Estimates, from a fitted model

For each compound: ML-estimated Debye temperature [kelvins]; ML-estimated bulk modulus [GPa]; ML-estimated room-temperature thermal conductivity [W/(m K)]
TmMoSb = 264 110 8.7
SrSi3Cu = 448 80 37.8
Rh0.99Ir0.01 = 494 270 159
Bi2Mn3Te3S3 = 178 38 0.90
cubic Pt2Lu (Fd-3m) = 247 200 10.9
SmAs12Ru4 = 352 130 3.18
Pt2BaGe2 = 206 80 11.2
Ni4Sm3Ge4 = 323 110 10.1